Surrogate-model predictions

## wurtzite gallium(III) nitride, Se_N–Ta_Ga center
estimated HSE06 hybrid DFT results
remark: shallow levels aren't counted
transition level above valence band (+3/+2): 1.79 eV